formula & symmetry & case & method & remark & result \\
\hline
TaRh3 on diamond(001) & - & - & ML-r²SCAN & - & specific interfacial energy 4.37 J m⁻² \\
triclinic MgTa$_{2}$O$_{6}$ & P$\bar{1}$, No. 2 & - & ML-r²SCAN & - & elastic shear modulus 63 GPa \\
InP(110)/CoSi$_{2}$(110) & - & - & ML-r²SCAN+rVV10 & this method failed a lab check & work of interfacial separation 2.01 J m⁻² \\
amorphous Al11Ge8Te81 & - & - & ML-r²SCAN with HSE06's shift & a learned potential made the glass; this method failed a lab check & predicted Tauc optical gap 0.64 eV \\
amorphous Si92Y8 oxynitride with 40% N & - & - & ML-r²SCAN & a learned potential made the glass & predicted electronic gap counting tail states 3.48 eV \\
trigonal TaV$_{3}$O$_{4}$(PO$_{4}$)$_{4}$ & P312, No. 149 & - & ML-r²SCAN+U+rVV10 and HSE06 & - & static k value 14.5 \\
hexagonal Dy$_{2}$O$_{3}$ & - & Fe replacing Dy & ML-r²SCAN with HSE06 band edges & further charges may be stable; 4f levels left out & trap level E$_{t}$ − E$_{v}$ (0/+) 0.91 eV \\
trigonal CaAl$_{2}$Si$_{2}$ & P$\bar{3}$m1, No. 164 & pair of Al_Si and Si_Al antisite defects, charge: 0 & ML-r²SCAN & - & ΔE for site exchange of a nearby atom pair 1.98 eV \\
Fm-3m LiI(111) on P63/mmc K3As(10-10), fit 4 & - & - & ML-r²SCAN+rVV10 with HSE06 band edges & - & valence band offset (LiI relative to K$_{3}$As) -3.01 eV \\
orthorhombic PaMn$_{2}$CrSe$_{6}$ & Cmce, No. 64 & - & ML-r²SCAN & - & isotope-pure κ$_{ph}$ at T = 300 K, averaged over directions (BTE, r2SCAN) 1.34 W/m·K \\
Ni2RbMgO4 & Imm2 & - & ML-r²SCAN+U & - & valence-band hole effective mass 3.12 m0 \\
K4Np6ZnAgAs24 & P21 & - & ML-HSE & - & predicted band gap 0.14 eV \\